Rough figures, taken from calculations and perturbed at random.

Applied to N on O's site next to Si on Al's site in rhombohedral LaAlO3 (R-3c), approximate hybrid DFT (HSE06) gives the Ec − ε(+1/+4) as about 3.4 eV.
Q: What is the approximate hybrid DFT (HSE06) Ec − ε(+1/+2) for Ba on Zr's site in monoclinic ZrO2 (P21/c) (remark: the host may rearrange around Ba_Zr(+2); the host may rearrange around Ba_Zr(+1); a lower state of Ba_Zr(+1) may be missing; a lower state of Ba_Zr(+2) may be missing)? A: 5.36 eV.
Our approximate hybrid DFT (HSE06) estimate of the Ec − ε(0/+2) for the Ge-Si pair (Ge_La–Si_La) in hexagonal lanthanum oxide is 1.82 eV.
Next is Si on Hf's site next to interstitial O in HfO2 (Pca21), where approximate hybrid DFT (HSE06) puts the Ec − ε(0/+1) at 4.98 eV.
For a C dopant on an O site (C_O) in monoclinic gallium oxide, approximate hybrid DFT (HSE06) gives the Ec − ε(0/+4) as about 1.5 eV.
Evaluating the Ec − ε(-3/-1) for the C-C pair (C_N–C_Si) in β-silicon nitride with approximate hybrid DFT (HSE06) gives about 1.28 eV.
Approximate hybrid DFT (HSE06) | C on O's site next to N on O's site in HfZrO4 (Pc, an ordered alloy) (remark: a level of C_O–N_O may be missing) | Ec − ε(-3/-1) | 1.42 eV
The Ec − ε(-2/-1) for the Sn-vacancy pair (Sn_In–Va_In) in CuAu-I ordered GaInAs₂ (P-4m2, ordered alloy) (remark: Sn_In–v_In can rearrange into a lower defect), according to approximate hybrid DFT (HSE06), is 0.4 eV.
In approximate hybrid DFT (HSE06), the Ec − ε(+4/+6) associated with F on O's site next to N on O's site in HfZrO4 (Pc, an ordered alloy) (remark: the host may rearrange around F_O–N_O(+6); F_O–N_O(+6) may not be converged) is 4.2 eV.
If approximate hybrid DFT (HSE06) is used for the S-F pair (S_O–Fᵢ) in monoclinic hafnium oxide (P2₁/c) (remark: S_O–F_i can rearrange into a lower defect), the resulting Ec − ε(-1/+1) is about 2.94 eV.
If you need the Ec − ε(+5/+6) for F on O's site next to N on O's site in monoclinic ZrO2 (P21/c) (remark: F_O–N_O(+6) may not be converged; F_O–N_O(+5) may not be converged), approximate hybrid DFT (HSE06) gives about 4.47 eV.
The Ec − ε(0/+1) for Ti on Al's site next to Y on Al's site in alpha-Al2O3 (R-3c), according to approximate hybrid DFT (HSE06), is about 3.51 eV.
Estimated Ec − ε(-1/0) for an As-vacancy complex (As_Si–Va_Si) in diamond cubic silicon (approximate hybrid DFT (HSE06)): about 0.78 eV.
The approximate hybrid DFT (HSE06) data give the Ec − ε(-3/-2) for C on O's site next to a vacancy of O in monoclinic HfO2 (P21/c) (remark: at or just beyond a band edge in HSE06) as about -0.35 eV.
